Estimates for ideal, clean interfaces

Q: What does ML-predicted r2SCAN+rVV10 give for YZn(100) on a NbC(100) substrate?
A: The W_sep is 2.65 J m-2.

Q: What does ML-predicted r2SCAN+rVV10 give for CdF2(110) on a CuAlS2(110) substrate?
A: The W_sep is 1.54 J m-2.

Q: What does ML-predicted r2SCAN+rVV10 give for TiAl(110) on a VB2(10-11) substrate?
A: The W_sep is 3.7 J m-2.

Task: estimate the ML-predicted r2SCAN+rVV10 result for V2C(110) with a Cr(110) overlayer (remark: this method has passed no lab check, and failed one on pairs that react).
Answer: W_sep 3.95 J m-2

Task: estimate the ML-predicted r2SCAN+rVV10 result for SmRh(111) on a CaF2(111) substrate (remark: this method failed a lab check: work of separation).
Answer: W_sep 0.77 J m-2

Task: estimate the ML-predicted r2SCAN+rVV10 result for hexagonal C(0001) on a PdTe2(0001) substrate.
Answer: W_sep 0.32 J m-2

Q: What does ML-predicted r2SCAN+rVV10 give for Ni(111) on a VTc(110) substrate?
A: The W_sep is 5.36 J m-2.

Q: What does ML-predicted r2SCAN+rVV10 give for Fm-3m TbAs(100) on Pnma LaYO3(100) (remark: this method failed a lab check: work of separation)?
A: The W_sep is 0.99 J m-2.